* pyrochlore Hg2Ta2O7 (211): ML-r²SCAN E_vac − E_VBM 6.4 eV
* CdPdO2(OH)2 (100) (C2/c, monoclinic): ML-r2SCAN+rVV10 E_vac − E_VBM 5.5 eV
* CaSi2S5 (20-1) (C2/m, monoclinic): ML-r2SCAN+D4 E_vac − E_VBM 6.4 eV
* GeO(SO4) (P4/n, tetragonal), (001) surface: ML-r2SCAN+U E_vac − E_VBM 9.5 eV
* VSBr (001) (C2/m, monoclinic): ML-r2SCAN+rVV10 E_vac − E_VBM 5.8 eV
* FeCO2 (100) (P2_1/c, monoclinic): ML-r²SCAN E_vac − E_VBM 4.6 eV
* Rb4ScNp3S8 (10-11) (R-3m, rhombohedral): ML-r2SCAN+rVV10 E_vac − E_VBM 2.8 eV
* AgSi2(PO4)3 (01-12) (R-3c, rhombohedral): ML-r²SCAN E_vac − E_VBM 7.5 eV
* ZnAlGeN3 (001) (P2_1, monoclinic): ML-r²SCAN E_vac − E_VBM 5.9 eV
* Cr3OsO6F2 (P21212), (011) surface: ML-r2SCAN+rVV10 E_vac − E_VBM 5.6 eV
* Y5N3Te3 (010) (Cmcm, orthorhombic): ML-r²SCAN E_vac − E_VBM 5.3 eV
* Sr2PaAs3 (010) (Fddd, orthorhombic): ML-r2SCAN+rVV10 E_vac − E_VBM 3.9 eV
* OsAsSe (010) (P2_1/c, monoclinic): ML-r2SCAN+rVV10 E_vac − E_VBM 5.1 eV
* CuMg4O5 (10-2) (C2/m, monoclinic): ML-r2SCAN+U E_vac − E_VBM 4.8 eV
* Ba6Ti3V3CdS19 (102) (P2/m, monoclinic): ML-r²SCAN E_vac − E_VBM 4.6 eV
* Sn4SiO10 (10-2) (P2_1, monoclinic): ML-r2SCAN+rVV10 E_vac − E_VBM 7.7 eV
* GeSi (001) (P2_1, monoclinic): ML-r²SCAN E_vac − E_VBM 5.0 eV
* NiSeSc2O6 (111) (P2_1/c, monoclinic): ML-r2SCAN+U E_vac − E_VBM 6.2 eV
* Ca4V2O9 (001) (P2_1/m, monoclinic): ML-r2SCAN+U E_vac − E_VBM 5.3 eV
* ZnSiAsP (1-11) (P1, triclinic): ML-r2SCAN+rVV10 E_vac − E_VBM 5.5 eV
* SnGa4O8 (20-1) (C2/m, monoclinic): ML-r²SCAN E_vac − E_VBM 8.2 eV
* Gd3RuO6 (P21/c), (21-1) surface: ML-r²SCAN E_vac − E_VBM 4.1 eV
* Cu2BeSiTe2Se2 (C2), (100) surface: ML-r2SCAN+rVV10 E_vac − E_VBM 4.7 eV
* Sc7SbCl12 (11-20) (R-3, rhombohedral): ML-r²SCAN E_vac − E_VBM 4.0 eV
* Zn4ZrN4 (P-1), (10-1) surface: ML-r²SCAN E_vac − E_VBM 4.4 eV
* BaIn2Te2S2 (102) (F222, orthorhombic): ML-r2SCAN+rVV10 E_vac − E_VBM 5.7 eV
* ZnAlSiSb3 (310) (C222_1, orthorhombic): ML-r²SCAN E_vac − E_VBM 4.9 eV
* DyOF (110) (F-43m, cubic): ML-r²SCAN (remark: 4f levels left out) E_vac − E_VBM 5.7 eV
* K4TeSe5 (P42/mnm), (100) surface: ML-r²SCAN E_vac − E_VBM 4.8 eV
* LuCaF5 (100) (C2/c, monoclinic): ML-r²SCAN E_vac − E_VBM 8.8 eV
* Sc4Ta9Nb3N24 (Pbam), (011) surface: ML-r²SCAN E_vac − E_VBM 5.6 eV
* LaAl3O6 (10-10) (P6_3, hexagonal): ML-r²SCAN E_vac − E_VBM 6.4 eV